Estimates, from a fitted model

For each compound: ML-estimated phononic thermal conductivity [W/(m K)]; ML-estimated atomic volume Ω [Å³]; ML-estimated linear thermal expansion coefficient [10⁻⁶/K]; ML-estimated bulk modulus [gigapascals]
Ag$_{2}$Se$_{0.05}$SrTe$_{1.95}$ (#62), 0.451 28 19 42
Ce$_{0.91}$Fe$_{3.68}$Mn$_{0.32}$Sb$_{11.97}$, 1.43 22 13 90
CoCdNb, 7.1 16.2 10 150
Ta0.81Co0.4Fe0.6Sb, 3.09 17.4 10 150
Rb6PdRu, 0.69 54 45 6.9
Cd$_{3}$Rh, 2.00 18.6 17 100
Gd$_{0.85}$Y$_{0.15}$PtMg, 2.50 21 13 80
K$_{2}$In$_{0.59}$Ge$_{0.41}$Se$_{3}$ (#44), 0.55 31 27 19